1. Si(111) with a BePd overlayer, with interfacial Pd: ML-r2SCAN interfacial energy per unit area (γ_int) 0.15 J m-2
2. GaN(0001) with a Ni4B3 overlayer: ML-r2SCAN interfacial energy per unit area (γ_int) 1.76 J m-2
3. HfGa2 on GaN(10-10): ML-r2SCAN interfacial energy per unit area (γ_int) 0.88 J m-2
4. ScP on BAs(001): ML-r2SCAN interfacial energy per unit area (γ_int) 0.88 J m-2
5. ZrSi on O-terminated diamond(110): ML-r2SCAN interfacial energy per unit area (γ_int) -2.83 J m-2
6. Si(110) with a V3B2 overlayer: ML-r2SCAN interfacial energy per unit area (γ_int) 1.18 J m-2
7. GaN(0001) with a NiSb overlayer: ML-r2SCAN interfacial energy per unit area (γ_int) 1.57 J m-2
8. CdZnTe2(110) with a Mo2C overlayer: ML-r2SCAN interfacial energy per unit area (γ_int) 1.73 J m-2